Task: estimate the ML-r2SCAN+rVV10 result for Co3SrPd (Pmn21).
Answer: cohesive energy 4.20 eV/atom